Surrogate-model predictions

| Crystal | Theory | Remark | Result |
|---|---|---|---|
| P-6m2 MoP(0001) on Cmce Ga(001) | ML-predicted r2SCAN+rVV10 | - | work per unit area to separate the interface into two free surfaces 4.01 J/m² |
| Ba(110) on Ni2B(101) (CuAl2 structure) | ML-predicted r2SCAN+rVV10 | this method has passed no lab check, and failed one on pairs that react | reversible work per unit area to separate the interface into two free surfaces 2.48 J/m² |
| P63/mmc Ru(0001) on P3121 BeF2(10-11) | ML-predicted r2SCAN+rVV10 | this method failed a lab check: work of separation | work per unit area to separate the interface into two free surfaces 0.73 J/m² |
| V$_3$Si(100) [Pm-3n] grown on Pt(111) [Fm-3m] | ML-predicted r2SCAN+rVV10 | - | work per unit area to separate the interface into two free surfaces 5.38 J/m² |
| TaN(100) [Fm-3m] grown on TaAs(103) [I4$_1$md] | ML-predicted r2SCAN+rVV10 | - | work per unit area to separate the interface into two free surfaces 2.08 J/m² |
| TaN(100) [Fm-3m] grown on Ca$_4$Al$_6$O$_{13}$(100) [I-43m] | ML-predicted r2SCAN+rVV10 | this method failed a lab check: work of separation | work per unit area to separate the interface into two free surfaces 1.97 J/m² |
| Yb(100) [Fm-3m] grown on Zr$_5$Si$_3$(10-10) [P6$_3$/mcm] | ML-predicted r2SCAN+rVV10 | - | work per unit area to separate the interface into two free surfaces 2.03 J/m² |
| I4/mmm TiGa3(001) on I4/mmm Sr2ZnN2(110) | ML-predicted r2SCAN+rVV10 | this method failed a lab check: work of separation | work per unit area to separate the interface into two free surfaces 2.04 J/m² |